# Machine-learning estimates for known or invented materials (not first-principles results)

At the ML-DFT-r2SCAN level, a TaN contact to β-Ga2O3(100) shows an interface energy of -2.53 J/m². According to ML-r2SCAN+rVV10, the (011) surface of K7RbCe8S16 (P21) (from the bulk band edges) has an ionization energy of 2.90 eV. At the ML-r2SCAN+rVV10 with HSE06 band edges level, LiI(100) (Fm-3m)/BaTiO3(100) (P4mm) shows a valence offset (film less substrate) of 2.14 eV. At the ML-DD-RSH-CAM level, a vacancy on the silicon sublattice in Ge2Si5H2 (#6) (remark: further charges may be stable) shows a transition level above valence band (+1/0) of 0.01 eV. According to ML-r2SCAN+rVV10, Bi2S3 (Pnma) (at 300 K) has an isotopically pure lattice thermal conductivity of 1.31 W/(m K). At the ML-DFT-r2SCAN level, O7Si6Cu19 (#141) shows a predicted band gap of 0.00 eV. At the ML model of the study of a defect (r2SCAN, against HSE06's band edges) level, a tantalum-for-tungsten substitution in tungsten trioxide (WO3) (#62) (remark: further charges may be stable) shows a defect's formation energy in mid-gap, under the growth that favours it of 0.96 eV. According to ML-r2SCAN and r2SCAN+rVV10, Ca2ZnAsP (Pmmn) has a static dielectric constant of 18.1.